Approximate values: calculated results with some random noise added.

The E_bind for (Sr_Hf–Ta_Hf)⁻ from Sr_Hf²⁻ + Ta_Hf⁺ (energy released on pairing) for Sr on Hf's site next to Ta on Hf's site in HfO2 (Pca21), according to approximate HSE06, is about 0.23 eV.
For reference, the approximate r²SCAN solute energy within Al₀.₂₅Ga₀.₇₅As referenced to that within GaAs for Se in place of As at the interface of Al0.25Ga0.75As on GaAs(001) (1.56×10¹⁴ per cm²) is about -0.1 eV.
Method: approximate r²SCAN; property: substitutional impurity energy in the first atomic plane of germanium, referenced to the principal interfacial site; structure: the GaAs/Ge(110) heterojunction with Te replacing an interfacial Ge atom (1.46×10¹⁴ per cm²); value: about 0.02 eV.
Applied to the complex formed by a F substitutional on N and a Fe substitutional on Ga in GaN (gallium(III) nitride), approximate HSE06 gives the E_bind for neutral pair from neutral constituents (energy released on pairing) as about 1.27 eV.
Method: approximate r2SCAN+rVV10 with HSE06 band edges; property: barrier height for electrons going from GaSe to BP; structure: BP(111)B deposited on GaSe(0001) [P6₃/mmc]; value: about -0.30 eV.
The approximate HSE06 number for the metastable ε(5-/6-) − E_v of the complex formed by an O vacancy and a Zr vacancy in ordered Hf₀.₅Zr₀.₅O₂ (Pc, #7, an ordered alloy) (remark: v_O–v_Zr(-6) may not be converged) is about 5.19 eV.
Within approximate r²SCAN, the grain boundary segregation free energy for Cu-doped Ru at 700 K comes to about -0.77 eV.
Turning to a Σ3(111) grain boundary in W with its roomy atom taken out and its tight atom taken out, the approximate r²SCAN mean segregation energy ΔE_seg per point defect amounts to about -3.17 eV.
For the complex formed by a La substitutional on Sr and a Ti vacancy in tetragonal STO (I4/mcm, #140) (remark: sensitive to the host's soft mode; the perfect host can distort, which the reference lacks; the host may rearrange around La_Sr–v_Ti(0); La_Sr–v_Ti can rearrange into a lower defect; the host may rearrange around v_Ti(0); v_Ti can rearrange into a lower defect), the approximate HSE06 E_bind for neutral pair from neutral constituents (energy released on pairing) is 2.6 eV.
Question: For C on O's site next to Y on Hf's site in HfZrO4 (Pc, an ordered alloy), what is the metastable E_c − ε(+/0) in approximate HSE06? Answer: 2.43 eV.
Question: For Sn in Ir at 800 K, what is the minimum segregation energy in approximate r²SCAN? Answer: -1.1 eV.
The approximate HSE06 barrier to long-range migration in three dimensions for the S–vacancy pair moving on the O sublattice in ZrSiO₄ (zirconium orthosilicate) (I4₁/amd, #141, zircon-type, q=+2) is 2.92 eV.
Next is the complex formed by an As substitutional and a Pt substitutional in Si (silicon), where approximate r²SCAN puts the lowest energy found at a separation of 3.85 Å relative to the nearest-neighbor pair (charge state -1) at 0.18 eV.
Note that the approximate r2SCAN (VASP, unrelaxed) change in electron barrier height (ΔΦ_B,n) for the Sn-for-Si substitution at plane 4, site 2 (4-fold coordinated by Si) in a-Ti₀.₅₀Si₀.₅₀-on-Si contact sample 11 is -0.01 eV.
